| Formula | Space group | System | Theory | Remark | Result |
|---|---|---|---|---|---|
| Lu3Si5 on ZnS(001) | - | - | ML-r2SCAN | - | interfacial energy σ -0.48 J/m² |
| Hf2Ge2Br9F3 | P-1, #2 | - | ML-r2SCAN+rVV10 | without LO-TO splitting | highest phonon wavenumber at q = 0 (without LO–TO splitting) 500 1/cm |
| ordered Ba1.5Sr1.5CoN3 | P6_3/m, #176 | - | ML-r2SCAN | - | hole eff. mass 6.0 m_e |
| SiB6CP6(0001) slab | R3m, #160 | - | ML-r2SCAN+rVV10 | - | E_surf 2.83 J/m² |
| InGaHg2I2O12 | P21 | - | ML-HSE06 | - | estimated bandgap energy 2.05 eV |
| ordered ThSe1.5S0.5 | Cm, #8 | H interstitial defect (H(i)), optimal growth conditions for forming the defect | ML-r2SCAN+rVV10 with HSE06 band edges | further charges may be stable | formation energy for EF in the middle of the band gap 1.23 eV |
| GaSb/Ga0.75Al0.25Sb heterojunction grown on GaP(001) | - | - | ML-HSE06+SOC | this method failed a lab check | Ev(GaSb) - Ev(Al0.25Ga0.75Sb) 0.14 eV |
| Na2TlBiTe3I9Br9 | P-3m1, #164 | - | ML-r2SCAN+rVV10 | - | electron band mass 0.59 m_e |
| Si(110) contacted by V3Ge | - | - | ML-r2SCAN with HSE06 band edges | this method failed a lab check | electron barrier height 0.41 eV |
| ScFe4Al | F-43m | (100) surface | an ML model of the study of adsorption in HSE06 (starting from r2SCAN's structures) | - | E_ads(H) from HSE06 -0.82 eV |
| cubic double perovskite Ba2MgOsO6 | - | - | ML-r2SCAN | - | ωp 1.47 eV |
| a-La0.6Ga0.4O1.5/4H-SiC gate stack | - | - | ML-r2SCAN with hybrid band edges | a learned potential made the glass; this method failed a lab check | conduction band offset (La0.6Ga0.4O1.5 minus 4H-SiC) 0.11 eV |
| a-SiO2 with a crystalline Ta3NbC4 overlayer | - | - | ML-r2SCAN | a learned potential made the glass; this method failed a lab check | effective gate work function φm,eff 3.99 eV |
| SrIn2Se4 | Fddd, #70 | substitutional Mn on the In site (Mn(In)) | ML-HSE06 | further charges may be stable | (1-/0) acceptor level above the valence band 0.65 eV |
| amorphous In64W18Sn18 oxide | - | - | ML-r2SCAN+rVV10 | a learned potential made the glass | volumetric mass density 6.89 g/cm^3 |
| LiCa2Si3O8(OH) | P-1, #2 | - | ML-r2SCAN | - | bulk modulus B0 88 GPa |
| MgCuSn2P4 | I-4 | - | ML-r2SCAN | - | bulk modulus B0 69 GPa |
| Zr0.68Pb0.23Mg0.09O1.68 glass | - | - | ML-r2SCAN+rVV10 | a learned potential made the glass | elastic modulus (E) 94 GPa |
| interface between Cu(001) and Mg-terminated KMgF3(001) | - | - | ML-r2SCAN+rVV10 | this method failed a lab check | work of separation (WoS) 0.51 J/m² |
| amorphous Ta12As13Sb8Se54S13 | - | - | an ML model of a learned potential | - | volumetric mass density 4.64 g/cm^3 |
| Ta0.79Si0.18Te0.03O2.4 glass | - | - | ML-r2SCAN+rVV10 | a learned potential made the glass | volumetric mass density 6.48 g/cm^3 |
| interface between CuAu(101) and rutile-type SiO2(110) | - | - | ML-r2SCAN+rVV10 with HSE06 band edges | - | electron barrier height 3.51 eV |
| Mg3Sc4O9(01-12) slab | R-3, #148 | - | ML-r2SCAN | - | valence band maximum below the vacuum level 5.54 eV |
| ZnI3 | P6_3/mcm, #193 | - | ML-r2SCAN+rVV10 | - | electron band mass 0.87 m_e |
| Ba3Hf7Pb4O21 | P42/m | (100) surface, from the bulk band edges | ML-r2SCAN+rVV10 | - | valence band maximum below the vacuum level 4.90 eV |
| Al0.85Sn0.15O1.57 glass | - | - | ML-r2SCAN+rVV10 | a learned potential made the glass | formation energy -2.93 eV atom⁻¹ |
| GaN(0001) contacted by NbCr2 | - | - | ML-r2SCAN with HSE06 band edges | this method failed a lab check | electron barrier height 0.59 eV |
| glassy Fe0.86W0.03P0.11 | - | - | ML-r2SCAN | a learned potential made the glass | volumetric mass density 7.83 g/cm^3 |
| Si0.59Na0.41O1.385 glass | - | - | ML-r2SCAN | a learned potential made the glass | static dielectric constant ε0 5.63 |
| YBiIr4O12(0 0 1) slab | P-1, #2 | - | ML-RPBE | - | RPBE adsorption energy of CH3 0.15 eV |
| NiSi2PN5(0 1 0) slab | Cm, #8 | - | ML-r2SCAN | - | valence band maximum below the vacuum level 5.46 eV |
| ZrSe2 monolayer/Re(10-10) | - | - | ML-r2SCAN+rVV10 | - | unrelaxed interfacial cleavage energy 1.93 J/m² |